| formula | space group | functional | εs |
|---|---|---|---|
| LaY(PO4)2 | No. 164 | ML-r2SCAN | 14.2 |